ML estimates (not first-principles results)

We ran ML-r²SCAN on orthorhombic Ca-Ru-Zn compound Ca2RuZn2 (Immm) and found that its imaginary part of the interband dielectric function at 3 eV is 9.2.